| compound | space group | case | theory | result |
|---|---|---|---|---|
| Li4ZnSi | P-3m1 | (10-12) surface | ML-RPBE | RPBE adsorption energy of N -0.29 eV |
| trigonal Ti$_{15}$V$_2$Si$_{16}$O$_{15}$ | P$\bar{3}$m1 | (10$\bar{1}$2) facet | ML-DFT-r2SCAN | E$_{ad}$ of N using r²SCAN -1.53 eV |
| tetragonal CrGeTe$_5$As$_3$ | P$\bar{4}$m2 | (001) facet | an ML model of the study of adsorption in HSE06+D4 (starting from r2SCAN's structures) | N adsorption energy (HSE06+D4) 1.62 eV |
| rhombohedral HSb$_3$ | R$\bar{3}$m | (10$\bar{1}$4) facet | ML-RPBE | RPBE adsorption energy of H 0.33 eV |